At the ML-r²SCAN level, Sr2AlP8H7O17 in C2/c shows a hole effective mass m$_{h}$* of 7 m0.
According to ML-r²SCAN+U, Ba2FeCrO5 in Imma has a hole effective mass m$_{h}$* of 4 m0.
At the ML-r²SCAN+rVV10 level, Ca3 Hg3 Mg1 Se8 Sr1 in #194 shows a hole effective mass m$_{h}$* of 1.0 m0.
At the ML-r²SCAN level, Cs1 Lu1 Mo2 O8 in #164 shows a hole effective mass m$_{h}$* of 5 m0.